Values estimated by a neural network

| Formula | Space group | Method | Average sound velocity [km s⁻¹] |
|---|---|---|---|
| hexagonal Al6 La1 Ni3 Ta2 Zr4 | No. 187 | ML-r²SCAN | 3.47 |
| Sr7ZnFe3Pt3 | P4/mbm | ML-r²SCAN | 1.93 |
| trigonal F1 Ir1 O1 | No. 156 | ML-r²SCAN+rVV10 | 2.45 |
| tetragonal Hf1 Mn3 Nb2 | No. 123 | ML-r²SCAN | 3.35 |
| La6Ti3Cu8Si | C2/m | ML-r²SCAN | 2.02 |
| Y3Cr4Fe9C12 | P63/mmc | ML-r²SCAN | 4.69 |
| SrCr2N3 | Immm | ML-r²SCAN | 4.08 |
| La4MnSiAg3Rh3 | P212121 | ML-r²SCAN | 1.95 |
| ZrTi2Ir2Cu2Si4 | Pm | ML-r²SCAN | 3.73 |
| Na3PdAs3 | Pnma | ML-r²SCAN | 2.21 |
| tetragonal Be9 Cu8 Hf2 Ni4 Ta1 | No. 107 | ML-r²SCAN | 3.58 |
| Sc2Zn3Ga3Pd8 | P4/mmm | ML-r²SCAN | 2.29 |
| YPdScSe3 | Cmcm | ML-r²SCAN | 2.25 |
| trigonal As1 Ba1 Ca1 Pt1 | No. 147 | ML-r²SCAN+rVV10 | 2.00 |
| monoclinic Co1 Cu2 Fe1 | No. 12 | ML-r²SCAN | 3.15 |
| Zr12Sc3AgPt20 | Fmm2 | ML-r²SCAN | 2.25 |
| orthorhombic Rh5 Y6 Zn1 | No. 71 | ML-r²SCAN | 2.49 |
| triclinic Hf2 Na6 O7 | No. 2 | ML-r²SCAN+U | 3.43 |
| Ba4Ag3Te | Pm | ML-r²SCAN | 1.63 |
| tetragonal titanium monotelluride | No. 129 | ML-r²SCAN+rVV10 | 2.44 |
| monoclinic Bi2 Ni1 Sb1 Sr6 | No. 14 | ML-r²SCAN+rVV10 | 1.95 |
| orthorhombic N13 O17 Ti18 | No. 38 | ML-r²SCAN | 5.00 |
| MgZr4CoO8 | R3 | ML-r²SCAN | 3.91 |
| orthorhombic Al9 Cu8 Sc6 Ti6 | No. 71 | ML-r²SCAN | 4.18 |
| orthorhombic Ba2 Ni1 O6 Pt1 | No. 59 | ML-r²SCAN+U | 2.63 |
| tetragonal Cu4 La1 Ni2 | No. 139 | ML-r²SCAN | 2.45 |
| tetragonal Mo3 Nb1 V4 | No. 123 | ML-r²SCAN | 2.55 |
| tetragonal O1 Ta4 | No. 139 | ML-r²SCAN | 2.58 |
| orthorhombic Bi5 Sn1 Y2 | No. 65 | ML-r²SCAN+rVV10 | 1.27 |
| tetragonal Al3 Sr1 Y2 | No. 123 | ML-r²SCAN | 3.23 |
| tetragonal Au1 Ba4 Pt3 | No. 123 | ML-r²SCAN | 1.58 |
| Ba4Mg12AlIn3Ge12 | I-42m | ML-r²SCAN | 3.02 |